README: all listed values are machine-learned estimates of what the stated method would give and should not be cited as calculations or measurements. Some random noise has been added.

Using surrogate r2SCAN, we find that the bulk-to-interface segregation energy for interstitial B at the Cd (hcp)/Si(001) interface (remark: an idealized interface) is -2.27 eV.
For the Mo(110)-on-aluminium diboride-type ScB2(10-11) interface carrying B at a coverage of 2/3 ML (remark: this method has passed no lab check, and failed one on pairs that react), surrogate r2SCAN+rVV10 gives the relaxed adhesion energy (work per area to split the interface, minimized over which surface keeps the impurity) as 4.52 J/m2.
Surrogate HSE06 pair stabilization energy (energy saved by combining two neutral defects into a neutral complex) for a pair of adjacent defects in silicon comprising interstitial N and an extra Li atom between lattice sites: about 1.39 eV.
This section concerns the Au(001)/IrSi(011) (MnP structure) interface with H at an areal density of 9.4 nm^-2 (remark: this method has passed no lab check, and failed one on pairs that react), whose interfacial work of separation (both surfaces relaxed, impurity retained by the one that binds it more strongly) in surrogate r2SCAN+rVV10 is 1.5 J/m².
This section concerns substitutional S on the N site and one Sc atom in place of a host B atom in adjacent positions in the bulk hexagonal BN lattice, whose defect-pair binding energy (all species neutral, positive for attraction) in surrogate HSE06 is about 2.2 eV.
Evaluating the work of separation for the interface between Al(111) and Zr-ended aluminium diboride-type ZrB2(0001) containing N impurities at 1.3e15 cm⁻² (remark: not checked against measurements) with surrogate r2SCAN gives 2.9 J/m².
Modelling the 1NN complex of the Ga-on-N substitution with a single N vacancy in Si2N2O with surrogate HSE06, one finds that the defect-pair binding energy (all species neutral, positive for attraction) is 2.4 eV.
